Q: What does ML-r²SCAN+rVV10 with HSE06 band edges give for tetragonal Pd4S (110) on top of hexagonal AlN (11-20) (remark: this method failed a lab check)?
A: The n-type SBH is 3.33 eV.

Task: estimate the ML-r²SCAN+rVV10 with HSE06 band edges result for antiperovskite Ti3AlN (110) on top of tetragonal ZnSiAs2 (110) (remark: this method failed a lab check).
Answer: n-type SBH 1.06 eV

Q: What does ML-r²SCAN+rVV10 with HSE06 band edges give for tetragonal CoSn2 (101) on top of orthorhombic InGaN2 (010) [wurtzite (10-10)] (remark: this method failed a lab check)?
A: The n-type SBH is 0.09 eV.

Task: estimate the ML-r²SCAN+rVV10 with HSE06 band edges result for orthorhombic NiGe (001) on top of rhombohedral Al2O3 (0001) (remark: this method failed a lab check).
Answer: n-type SBH 4.52 eV

Q: What does ML-r²SCAN+rVV10 with HSE06 band edges give for fcc Au (111) on top of cation-ordered rock-salt Li3NbO4 (110) (remark: this method failed a lab check)?
A: The n-type SBH is 2.50 eV.

Task: estimate the ML-r²SCAN+rVV10 with HSE06 band edges result for R-3m PtCoO2(01-12) on P-4m2 AlGaAs2(001) [zincblende (100)] (remark: this method failed a lab check).
Answer: n-type SBH 1.23 eV

Task: estimate the ML-r²SCAN+rVV10 with HSE06 band edges result for cubic ScPd3 (100) on top of monoclinic Li3TaO4 (001) (remark: this method failed a lab check).
Answer: n-type SBH 1.82 eV

Q: What does ML-r²SCAN+rVV10 with HSE06 band edges give for hexagonal NiSb (10-11) on top of monoclinic Cu2SiSe3 (010) (remark: this method failed a lab check)?
A: The n-type SBH is 0.76 eV.

Q: What does ML-r²SCAN+rVV10 with HSE06 band edges give for P4132 Ta3Al2C(100) on Fm-3m BaO(100) (remark: this method failed a lab check)?
A: The n-type SBH is 0.09 eV.

Task: estimate the ML-r²SCAN+rVV10 with HSE06 band edges result for trigonal Sc2C (01-11) on top of tetragonal BaTe2 (100) (remark: this method failed a lab check).
Answer: n-type SBH 0.53 eV

Q: What does ML-r²SCAN+rVV10 with HSE06 band edges give for tetragonal CuAu (101) on top of rhombohedral La4Ti3O12 (0001) (remark: this method failed a lab check)?
A: The n-type SBH is 1.21 eV.

Q: What does ML-r²SCAN+rVV10 with HSE06 band edges give for monoclinic Ni3Sn4 (100) on top of cubic AlAs (110) (remark: this method failed a lab check)?
A: The n-type SBH is 1.03 eV.

Task: estimate the ML-r²SCAN+rVV10 with HSE06 band edges result for cubic Pd13Te3 (110) on top of rock-salt MgO (100) (remark: this method failed a lab check).
Answer: n-type SBH 3.90 eV

Q: What does ML-r²SCAN+rVV10 with HSE06 band edges give for tetragonal Hf3Ge (110) on top of antiperovskite Sr3BiN (110) (remark: this method failed a lab check)?
A: The n-type SBH is 0.14 eV.

Task: estimate the ML-r²SCAN+rVV10 with HSE06 band edges result for cubic TmAu (110) on top of orthorhombic AlGaN2 (100) [wurtzite (11-20)], fit 4 (remark: this method failed a lab check; 4f levels left out).
Answer: n-type SBH 1.94 eV

Q: What does ML-r²SCAN+rVV10 with HSE06 band edges give for cubic TbHg (100) on top of monoclinic GaTe (20-1) (remark: this method failed a lab check; 4f levels left out)?
A: The n-type SBH is 1.14 eV.

Task: estimate the ML-r²SCAN+rVV10 with HSE06 band edges result for cubic LuMg (110) on top of zinc-blende BeTe (110) (remark: this method failed a lab check).
Answer: n-type SBH 0.96 eV

Task: estimate the ML-r²SCAN+rVV10 with HSE06 band edges result for orthorhombic PtGe (001) on top of orthorhombic FeP2 (101) (remark: this method failed a lab check).
Answer: n-type SBH 0.77 eV

Task: estimate the ML-r²SCAN+rVV10 with HSE06 band edges result for rock-salt ThP (100) on top of cubic GeTe (100) (remark: this method failed a lab check).
Answer: n-type SBH 0.08 eV

Q: What does ML-r²SCAN+rVV10 with HSE06 band edges give for P63/mmc Ta2GaC(0001) on Pm-3m PbTiO3(100) (remark: this method failed a lab check)?
A: The n-type SBH is 0.11 eV.

Q: What does ML-r²SCAN+rVV10 with HSE06 band edges give for α-Ti3AlC2 (0001) on top of cubic GaSb (100) (remark: this method failed a lab check)?
A: The n-type SBH is 0.51 eV.

Task: estimate the ML-r²SCAN+rVV10 with HSE06 band edges result for tetragonal WSi2 (001) on top of Ag2SrSnSe4 (001) [I222] (remark: this method failed a lab check).
Answer: n-type SBH 0.70 eV

Q: What does ML-r²SCAN+rVV10 with HSE06 band edges give for cubic HfN (100) on top of tetragonal CuAlS2 (101) (remark: this method failed a lab check)?
A: The n-type SBH is 1.22 eV.

Q: What does ML-r²SCAN+rVV10 with HSE06 band edges give for P3121 IrGe4(0001) on Cmc21 Si2N2O(100) (remark: this method failed a lab check)?
A: The n-type SBH is 4.08 eV.